Machine-learning estimates, not calculations

| formula | case | method | remark | result |
|---|---|---|---|---|
| corundum (Al₂O₃) | Alᵢ–Liᵢ complex | estimated HSE06 hybrid DFT | - | association energy (positive if bound) for Alᵢ⁻ + Liᵢ⁻ ⇌ (Alᵢ-Liᵢ)²⁻ 1.35 eV |
| monoclinic HfO₂ | W_Hf–Beᵢ complex | ML-predicted HSE06 hybrid DFT | - | association energy (positive if bound) for Fermi level at the host's own trapped hole's level -0.66 eV |
| 3C-CSi | Sc_C–Nᵢ complex | ML-HSE06 hybrid DFT | shallow levels aren't counted | charge-state transition level (+/0) referenced to the VBM 1.24 eV |
| GaN | Cl_N–Cuᵢ complex | ML-HSE06 hybrid DFT | - | association energy (positive if bound) for Fermi level in the middle of the gap -0.76 eV |